Estimates for ideal, clean interfaces

monoclinic Ba2Bi2O5(100)/monoclinic AlNbO4(001) / ML-estimated r²SCAN+rVV10 / W_sep: 0.7 J/m²
Li(110) on MgF2(101) (rutile structure) / ML-estimated r²SCAN+rVV10 (remark: this method failed a lab check: a work of adhesion's change between two substrates) / W_sep: 0.74 J/m²
orthorhombic BaMgF4(010)/fluorite-type HgF2(111) / ML-estimated r²SCAN+rVV10 / W_sep: 0.58 J/m²
orthorhombic LaFeO3(100)/tetragonal BaTiO3(110) / ML-estimated r²SCAN+rVV10 / W_sep: 2.86 J/m²
Cmcm Hf3AlN(021) on I4/mmm ZrH2(101) / ML-estimated r²SCAN+rVV10 / W_sep: 2.9 J/m²
cubic CoCr2O4(110)/cubic AlAs(110) / ML-estimated r²SCAN+rVV10 / W_sep: 1.91 J/m²
Ti(0001) on PbWO4(101) (scheelite structure) / ML-estimated r²SCAN+rVV10 (remark: this method failed a lab check: a work of adhesion's change between two substrates) / W_sep: 2.35 J/m²
hexagonal NbSe2(0001)/cubic TiIr3(100) / ML-estimated r²SCAN+rVV10 / W_sep: 2.57 J/m²